Machine-learning estimates, not calculations

Calculations on hexagonal NiAs (10-10) covered by B2 PrHg (110) with ML-r²SCAN+rVV10 yield an ideal work of separation of 2.08 J/m^2. Calculations on P-3m1 Ni2In3(01-11) on P-62m Pd2Si(0001) with ML-r²SCAN+rVV10 yield an ideal work of separation of 2.39 J/m^2. With ML-r²SCAN+rVV10, we obtain for P21/c Pd7Se2(001) on P-3m1 SiTe2(01-11) an ideal work of separation of 1.64 J/m^2. With ML-r²SCAN+rVV10, we obtain for tetragonal Cs2HgO2 (001) covered by B3 AlSb (100) an ideal work of separation of 0.9 J/m^2. Calculations on hexagonal CaAgP (10-10) covered by MgCu2-type ScNi2 (111) with ML-r²SCAN+rVV10 (remark: this method failed a lab check: work of separation) yield an ideal work of separation of 2.74 J/m^2. Calculations on Pm-3m NbIr3(100) on Cmcm TiSi2(001) with ML-r²SCAN+rVV10 yield an ideal work of separation of 4.99 J/m^2. Calculations on orthorhombic MgTe2O5 (010) covered by orthorhombic PdGe (011) with ML-r²SCAN+rVV10 (remark: this method failed a lab check: work of separation) yield an ideal work of separation of 0.79 J/m^2. Calculations on a film of Rh (111) on β-YF3-type YF3 (001) with ML-r²SCAN+rVV10 (remark: this method failed a lab check: a work of adhesion's change between two substrates) yield an ideal work of separation of 0.78 J/m^2.